Within ML-r2SCAN+rVV10, K2IrOCl5 (Cmcm) is found to have a largest local spin moment inside an integration sphere of 0.6 μB. Within ML-r2SCAN+rVV10, GaP (110) on Pd3B (001), coincidence cell 2 is found to have a shortest distance across the interface of 2.1 Å.